orthorhombic Mn3K2Po4 [Ibam, No. 72], Mn_Po + Po_Mn antisite pair, charge: 0
functional: ML-DFT-r2SCAN
swap energy ΔE_swap for two nearby atoms: 4.48 eV